These calculated values have been blurred a little, so none is exact.

Our approximate DFT-HSE06 estimate of the binding energy (energy released on pairing) for neutral pair from neutral constituents for aluminum substituting for gallium adjacent to hydrogen at an interstitial site (Al$_\text{Ga}$–H$_\text{i}$) in InGaZnO$_4$ (indium gallium zinc oxide) (P2/m, an ordered alloy) is -0.3 eV.
For P for Ge in plane 3 (site 2, with 3 Ge and 1 Si as neighbours) at a contact of amorphous Ni0.50(Si,Ge)0.50 on Si0.5Ge0.5, sample 3, we find the approximate HSE06+SOC segregation energy E$_{seg}$ from the bulk to be -1.14 eV.
[approximate PBE0] The (+/0) thermodynamic transition level above the valence band edge for Ge on Zr's site next to Y on Zr's site in monoclinic ZrO2 (P21/c) (remark: the host may rearrange around Ge_Zr–Y_Zr(+1)) is 1.0 eV.
For Pbam Bi2Al4O9(001) on Pnma LaAsTe(001), the approximate r2SCAN+rVV10 with HSE06 band edges valence band discontinuity ΔE$_v$ (positive if higher in Bi$_2$Al$_4$O$_9$) is -2.85 eV.
For the (+/-) thermodynamic transition level above the valence band edge for hydrogen at an interstitial site (H$_\text{i}$) in hexagonal lanthanum sesquioxide (P$\bar{3}$m1), the approximate PBE0 value is 4.0 eV.
The table lists the approximate DFT-r2SCAN energy of segregation per defect for a Σ = 19 (331) iridium grain boundary with a substitutional fluorine solute on the expanded site as about -2.31 eV.
With exchange and correlation described by approximate DFT-r2SCAN, the energy of the lowest-lying structure found with net charge +2 and pair distance 4.59 Å, referenced to the closest pair for yttrium substituting for lanthanum adjacent to an oxygen vacancy (YLa–VO) in hexagonal lanthanum sesquioxide is 0.4 eV.
For HfNi$_2$Si$_2$/Si(111) (remark: this method failed its lab check), approximate r2SCAN with HSE06 band edges gives the Φ$_{Bp}$ as 0.82 eV.
In approximate DFT-r2SCAN, the solute segregation energy ΔE$_{seg}$ referenced to a bulk-like site in Ge associated with interstitial O at the Si$_{0.5}$Ge$_{0.5}$/Ge(001) interface (0.78×10¹⁴ per cm²) (remark: the alloy is an ordered stand-in) is about -1.93 eV.
